Machine-learning estimates for known or invented materials.

[ML-HSE06 + spin-orbit coupling] In₀.₁₈₇₅Al₀.₈₁₂₅As₀.₅P₀.₅–Hg₀.₁₂₅Zn₀.₈₇₅S₀.₁₂₅Se₀.₈₇₅ heterointerface, strained to Zn₀.₈₇₅Cd₀.₁₂₅Se (001) (remark: this method failed a lab check): ΔE_v (first layer relative to the second layer) = 0.3 eV
[ML-r²SCAN+rVV10] Pb₂Cl₃F in #12: effective mass (holes) = 2.3 m₀
[ML-r²SCAN+rVV10 with HSE06 band edges] In₂TeS₂ in #160, Fe_In defect (remark: further charges may be stable): (0/+) charge transition level above the VBM = 0.3 eV
[ML-r²SCAN, quasi-harmonic to first order] AuMnGe in #156: α_V/3 at 300 K (r2SCAN) = 19 ppm/K
[ML-r²SCAN+rVV10] CrIrSe3 in R-3, (2-1-16) surface, from the bulk band edges: VBM depth below vacuum = 5.2 eV
[ML-vdW-DF3-opt2] Sc₂SrS₄ in #11: formation energy = -2.2 eV/atom
[ML-hybrid DFT (HSE06)] InZnAsTe in #160, Si_In defect (remark: further charges may be stable): (0/+) charge transition level above the VBM = 1.0 eV
[ML-DFT (r2SCAN)] Ni₂La₃C₂Se₃ in #139: average linear thermal expansion coefficient at 300 K = 12 ppm/K
[ML-r²SCAN+rVV10 with HSE06 band edges] ML GeS on an In(001) electrode (remark: this method failed a lab check): Φ_Bn = 0.8 eV
[ML-r²SCAN with HSE06 band edges] Zr₃Cu₄Si₂/c-BN(110) interface (remark: this method failed a lab check): Φ_Bn = 3.1 eV
[ML-r²SCAN with HSE06 band edges] Pt₃Sn/diamond(110) interface (remark: this method failed a lab check): Φ_Bn = 4.1 eV
[ML-r²SCAN+rVV10] ordered Ge₀.₇₅Si₁.₂₅B₅ in #1: formation energy = 0.0 eV/atom
[ML-r²SCAN with HSE06 band edges] NiSb₂O₆ in #162, Cu_Ni defect, growth conditions most conducive to defect formation (remark: further charges may be stable): formation energy for E_F in the middle of the band gap = 0.7 eV
[ML-hybrid DFT (HSE06)] SnAl₂MgP₄ in #31: predicted band gap = 2.3 eV
[ML-r²SCAN+rVV10 with HSE06 band edges] Pb(001)/MgO(110): Φ_Bn = 3.2 eV
[ML-r²SCAN+D3] AsSbSeS glass (atomic ratio As:Sb:Se:S = 45:11:10:34) (remark: a learned potential made the glass): formation energy per atom = 0.0 eV/atom
[an ML model of the study of adsorption in HSE06+D4 (starting from r²SCAN's structures)] Pt₃Pd₄Ni₂Sr₂ in #123, (105) surface plane: ΔE_ads(CO) at the HSE06-D4 level = -2.5 eV
[ML-DFT (r2SCAN)] BiY₂LuO₇ in #63, (010) surface plane: surface energy σ = 1.1 J m⁻²
[ML-r²SCAN with HSE06's shift] AsSbTe glass (atomic ratio As:Sb:Te = 16:11:73) (remark: a learned potential made the glass; this method failed a lab check): predicted band gap energy by the Tauc method = 0.5 eV
[ML-DFT (r2SCAN)] Mg3Co2Ru in Fd-3m: modulus of elasticity in shear = 48 GPa
[ML-r²SCAN with HSE06's shift] GeAsTeSe glass (atomic ratio Ge:As:Te:Se = 20:28:38:14) (remark: a learned potential made the glass; this method failed a lab check): predicted band gap energy by the Tauc method = 0.8 eV
[ML-hybrid DFT (HSE06)] TaSc₃Sr₃Si₂O₁₄ in #150: static dielectric constant ε_0 = 16
[ML-r²SCAN+D3] GeSbSeS glass (atomic ratio Ge:Sb:Se:S = 7:13:78:2) (remark: a learned potential made the glass): predicted energy gap excluding band tails = 1.4 eV
[ML-r²SCAN with HSE06 band edges] TaSi2 on β-Ga2O3(100) (remark: this method failed a lab check): Φ_Bn = 0.4 eV